ML estimates for materials that may not exist (not first-principles results)

| Formula | Space group | Theory | Highest zone-centre LO frequency [cm^-1] |
|---|---|---|---|
| Ge1 Mo2 O6 | #160 | ML-r2SCAN | 811 |